Estimates for ideal, clean interfaces

P6₃/mmc Mg(101̄1) on P6/mmm CoSn(202̄1) | estimated r2SCAN+rVV10 | work of separation 1.9 J/m²
P4/nmm HfSiS(001) on R3̄m PdCoO₂(011̄5) | estimated r2SCAN+rVV10 | work of separation 1.7 J/m²